Crystal	Space group	System	Theory	Remark	Result
tetragonal AlFe$_{3}$N$_{2}$(103) surface	P4/mmm	-	ML-r2SCAN meta-GGA	-	vacuum work function 4.31 eV
In0.375Al0.625P/Al0.375Ga0.625As0.5P0.5 on GaAs0.6875P0.3125(001)	-	-	ML-HSE06 + SOC	this method failed a lab check	ΔE$_{c}$ (second layer relative to the first layer) 0.21 eV
Hf$_{22.4}$Al$_{8.9}$La$_{4.3}$O$_{64.5}$ glass	-	-	ML-r²SCAN+rVV10	a learned potential made the glass	tensile modulus 137 GPa
Li3BaGa	Cmcm	-	ML-r²SCAN+rVV10	-	formation enthalpy -0.18 eV per atom
Hf3MgMn	Cmcm	(130) surface	ML-RPBE	-	ΔE$_{ads}$(OH) at the RPBE level -2.02 eV
melilite-type Ba$_{2}$Ge$_{2}$MgO$_{7}$	-	-	ML-r2SCAN meta-GGA	-	hole mass 7.1 m₀
monoclinic Co$_{3}$Pt$_{2}$S$_{4}$Se$_{6}$	C2/m	-	ML-HSE06 hybrid DFT	-	estimated E$_{gap}$ 0.00 eV
InGaSb (In fraction 0.25)/GaPSb (Sb fraction 0.1875) grown on In$_{0.625}$Al$_{0.375}$As(001)	-	-	ML-HSE06 + SOC	this method failed a lab check	ΔE$_{c}$ (second layer relative to the first layer) -0.30 eV
InGaAs (In fraction 0.75)/Hg$_{0.25}$Zn$_{0.5}$Cd$_{0.25}$Te grown on InP(001)	-	-	ML-HSE06 + SOC	this method failed a lab check	ΔE$_{c}$ (second layer relative to the first layer) 0.92 eV
TaSi2 on GaAs(001)	-	-	ML-r2SCAN meta-GGA	-	interface energy 1.64 J/m^2
monolayer molybdenum diselenide channel with an amorphous Ta$_{0.8}$Si$_{0.2}$O$_{2.06}$N$_{0.23}$ dielectric	-	-	ML-r²SCAN with hybrid band edges	a learned potential made the glass; this method failed a lab check	ΔE$_{c}$ (insulator relative to the semiconductor) 0.62 eV
tetragonal Al$_{3}$Ca$_{4}$O$_{10}$	I4/mmm	neutral O-site vacancy (V$_{O}$), O-rich conditions	ML-r2SCAN meta-GGA	-	ΔE$_{f}$ -0.44 eV